Estimates, from a fitted model

For each compound: ML-estimated unit-cell parameter a [nm]; ML-estimated formation enthalpy [eV/atom]
ErSb3 [Pm-3m]: 0.4536 -0.59
MgTm$_{2}$S$_{4}$ thiospinel: 1.096 -2.1
tetragonal Pb$_{2}$GeSb$_{4}$S$_{10}$ [P4$_{2}$/mbc]: 0.824 -0.37
rhombohedral CdMg$_{3}$C$_{4}$O$_{12}$ [R32]: 0.5827 -2.1
cubic lutetium monoxide [Fm$\bar{3}$m]: 0.4759 -3.1
tetragonal Fe$_{3}$ScSr$_{2}$O$_{8}$ [P4/mmm]: 0.3905 -2.6
tetragonal FeLaSbO [P4/nmm]: 0.4170 -1.8
Na0.7Co0.9Zn0.1O2 [P63/mmc]: 0.3918 -1.5
tetragonal KEuMg$_{4}$As$_{4}$ [I4/mmm]: 0.4450 -0.9
tetragonal Ir$_{5}$BeSc$_{2}$C$_{2}$ [P4/mbm]: 0.875 -0.69
Lu4CuIn [F-43m]: 1.024 -0.35
rhombohedral ScKRb$_{2}$Cl$_{6}$ [R$\bar{3}$m]: 0.906 -2.4
As1.58S0.0312Se0.3588Zr [P4/nmm]: 0.3837 -1.1
tetragonal RhNa$_{2}$H$_{4}$ [I4/mmm]: 0.5536 -0.30
BaMg4P3 [P4/mmm]: 0.4333 -1.0
EuAg0.95V0.8Te0.2F [P4/nmm]: 0.5245 -1.7
hexagonal FeInHo$_{3}$Se$_{7}$ [P6$_{3}$]: 1.016 -1.5
cubic Ti$_{0.9}$Hf$_{0.1}$Ni$_{1.04}$Sn [F$\bar{4}$3m]: 0.6088 -0.59
TiC2 [P42/mnm]: 0.3815 -0.39
hexagonal TiMgAu$_{2}$ [P6$_{3}$/mmc]: 0.5662 -0.50
tetragonal TlFeC$_{4}$N$_{4}$ [I4$_{1}$/a]: 0.814 0.30
rhombohedral Sm$_{5}$H$_{11}$PdSO [R$\bar{3}$]: 0.763 -1.1
CaVSn [P-62m]: 0.4953 -0.39
hexagonal RhZnYb [P$\bar{6}$2m]: 0.679 -0.64
hexagonal Cu$_{9}$Zn$_{3}$Ba$_{2}$As$_{7}$ [P$\bar{6}$]: 0.962 -0.38
cubic AlMn$_{3}$Si [Pm$\bar{3}$m]: 0.4642 -0.32
Sr2CoAg2(SeS)2 [I4/mmm]: 0.4343 -1.1
Ba3HMoN3 [P63/m]: 0.907 -0.8
rhombohedral Ru$_{3}$Cu$_{4}$TiO$_{12}$ [R$\bar{3}$m]: 0.741 -1.3
CsPrO2 [R-3m]: 0.3626 -2.8
trigonal Si$_{0.747}$Ge$_{0.083}$V$_{0.155}$S$_{2}$ [P$\bar{3}$m1]: 0.656 -0.77
hexagonal W$_{5}$Sr [P6/mmm]: 0.669 0.22